Calculated results with some random noise added

4H-SiC (space group P63mc), Mg_Si-Sc_Si complex
functional: approximate HSE06
energy of the 0/-1 transition above the valence band top: 0.12 eV

α-Al2O3, one H atom in an interstitial position next to F occupying one O site
functional: approximate HSE06
remark: a lower state of F_O–H_i(+3) may be missing
+3/+2 level relative to the VBM: 0.17 eV

beta-Ga2O3 (space group C2/m), Si_Ga-V_Ga complex
functional: approximate HSE06
remark: Si_Ga–v_Ga(+2) can rearrange into a lower defect; the host may rearrange around Si_Ga–v_Ga(+2); the host may rearrange around Si_Ga–v_Ga(+1); Si_Ga–v_Ga can rearrange into a lower defect
+2/+1 level relative to the VBM: 0.76 eV

HfSiO4 (space group I41/amd), oxygen vacancy beside substitutional nitrogen on the oxygen sublattice
functional: approximate HSE06
+1/-1 thermodynamic level (from VBM): 3.66 eV

α-quartz SiO2, Hf in place of one Si atom beside C substituting for O
functional: approximate HSE06
remark: C_O–Hf_Si(+4) can rearrange into a lower defect; C_O–Hf_Si(+4) has rearranged away from the named sites; C_O–Hf_Si(+4) may not be converged; C_O–Hf_Si(+3) has rearranged away from the named sites; C_O–Hf_Si(+3) may not be converged; the host may rearrange around C_O–Hf_Si(+3); the host may rearrange around C_O–Hf_Si(+4)
transition level above valence band (+4/+3): 0.31 eV

β-Si3N4, Si vacancy and one Ti atom in place of a host Si atom side by side
functional: approximate HSE06
remark: the host may rearrange around Ti_Si–v_Si(-1); the host may rearrange around Ti_Si–v_Si(-2); Ti_Si–v_Si can rearrange into a lower defect
-1/-2 thermodynamic level (from VBM): 1.66 eV

polar orthorhombic HfO2 (space group Pca21), V_O defect as a nearest neighbour of Si on the Hf sublattice
functional: approximate HSE06
thermodynamic charge transition level (-2/-3) from the valence band: 5.41 eV

zinc-blende InP, Ga_P substitution
functional: approximate HSE06
remark: Ga_P(+1) can rearrange into a lower defect
+4/+1 ionization level above the VBM: -0.12 eV